A dilute Mn solute in Se (P6/mmm) was studied in ML-r2SCAN, where its heat of solution ΔH_sol from the pure element equals -1.36 eV. amorphous SiO2/HfO2 with an oxide layer of 50% Mo and 50% Ta was studied in ML-r2SCAN (remark: a learned potential made the glass; this method failed a lab check; the HfO2 is largely crystalline), where its threshold voltage shift equals -0.286 V.